Output of a DFT surrogate for possibly hypothetical materials

NH4Al8(PH4)Br10 (space group P1) by ML-r2SCAN -> ion-clamped dielectric constant (r²SCAN) 3.3
dimagnesium silicate (space group Imma), N-for-O substitution by ML-HSE06 (remark: further charges may be stable) -> acceptor ionization energy (0/-1) 2.9 eV
NiCu₄Si₂Se₇ (space group P1), Cu–Ni antisite pair, charge: 0 by ML-r2SCAN -> defect formation energy E_form of a closely spaced antisite pair 0.1 eV
LaAl₀.₇₅Sc₀.₂₅O₃/CaHfO₃ interface, strained to Ba₀.₅Sr₀.₅TiO₃ (001) by an ML model of a dielectric-dependent hybrid with spin–orbit coupling (remark: this method failed a lab check) -> valence band offset (LaAl₀.₇₅Sc₀.₂₅O₃ relative to CaHfO₃) 0.4 eV